Predictions of a model fitted to DFT for materials that may not exist (not simulated directly)

ML-r2SCAN run on YZrPd₂ (P4/mmm, no. 123) finished: shear modulus = 31 GPa
an ML model of a learned potential run on a-Ga₁₁Ge₁₄Se₄₇Si₂₈ finished: density = 3.9 g/cm³
ML-r²SCAN+U run on LiFeSi₂Se₆ (P2₁/c, no. 14) finished: electron effective mass = 12 m_e
ML-r²SCAN with HSE06 band edges run on Mg₃La/GaP (110) Schottky junction (remark: this method failed a lab check) finished: electron barrier = 1.1 eV
ML-r²SCAN+U run on Ba₃PbTa₂O₉ (P-3m1, no. 164) finished: formation energy = -3.1 eV/atom
ML-HSE06 run on foordite SnNb₂O₆, substitutional F impurity at the O site (remark: further charges may be stable) finished: transition level above valence band (+1/0) = 2.1 eV
ML-HSE06 run on Li₂MgSn₃Se₈S₄ (P2/m, no. 10) finished: estimated band gap = 1.0 eV
ML-r2SCAN run on CaAlCu₄ (I-4m2, no. 119), (1 0 0) face finished: work function = 3.7 eV